Estimates, from a fitted model

ML-estimated highest Γ-point phonon frequency [cm⁻¹]:
AgSbS1.4Te0.6 = 300
BiInO6Sr2 = 680
Al3B4LaO12 = 1400
AgBi(AsS3)2 = 390
La0.71Mg0.29CoO3 = 690
Cs3MnNiF9 = 580
Si0.24Ge0.76 = 420
Zn3Si2Te6 = 440